Within ML-r2SCAN, Pb$_{4}$Ge$_{3}$O$_{10}$ (I4/mmm, #139) is found to have an estimated energy gap of 1.40 eV.
Within ML-r2SCAN, CrBaSe$_{3}$ (Pbcm, #57) is found to have an estimated energy gap of 0.00 eV.
FeHfC (P$\bar{6}$2m, #189) was studied in ML-r2SCAN, where its estimated energy gap equals 0.00 eV.
PdRbTe (C2/m, #12) was studied in ML-r2SCAN, where its estimated energy gap equals 0.00 eV.
V$_{4}$CAs$_{2}$ (Pbam, #55) was studied in ML-PBEsol, where its estimated energy gap equals 0.00 eV.
Within ML-r2SCAN+U+rVV10, TaScFeO$_{5}$ (P4/nmm, #129) is found to have an estimated energy gap of 2.03 eV.
La2Zn (P-3m1) was studied in ML-optB86b-vdW, where its estimated energy gap equals 0.00 eV.
Within ML-r2SCAN, Gd$_{3}$SiMo$_{2}$S$_{8}$ (P6$_{3}$mc, #186) is found to have an estimated energy gap of 0.66 eV.
Within ML-r2SCAN+U, MnTiB$_{2}$O$_{6}$ (P$\bar{1}$, #2) is found to have an estimated energy gap of 1.92 eV.
Within ML-r2SCAN, AgRh$_{2}$La$_{4}$ (Cc, #9) is found to have an estimated energy gap of 0.00 eV.
In$_{2}$Tl$_{6}$O (Fm$\bar{3}$m, #225) was studied in ML-r2SCAN, where its estimated energy gap equals 0.00 eV.
ordered Cs$_{0.5}$K$_{0.5}$I (P4/mmm, #123) was studied in ML-r2SCAN+rVV10, where its estimated energy gap equals 4.34 eV.